## TmIn3(100)/InGaAs2(100) [zincblende (110)]
ML-r2SCAN+rVV10 results
remark: this method failed a lab check
work of separation W_sep: 1.3 J/m²